formula; symmetry; method; electron effective mass [m_e]
NpY2Na3S6; #12; ML-r2SCAN+rVV10; 0.6
tetragonal BiLaOS2; -; ML-r2SCAN+rVV10; 0.21
Mg2SrO3; #9; ML-r2SCAN+rVV10; 0.4
Sr5Si5O13; P4/m; ML-r2SCAN+U; 1.1
BiAcRb2Se4; #10; ML-r2SCAN+rVV10; 0.3
Cu2InAlTe2Se2; C2; ML-r2SCAN+rVV10; 0.11
MgMoO4·H2O; #2; ML-r2SCAN meta-GGA; 7
C8H7N3O3; Cc; ML-r2SCAN+rVV10; 7